Surrogate-model predictions for materials that may not exist (not first-principles results):

Calculations on Ru(0001) on NaF(001) (rock salt structure) with ML-r2SCAN+rVV10 with HSE06 band edges yield an electron barrier height of 4.3 eV.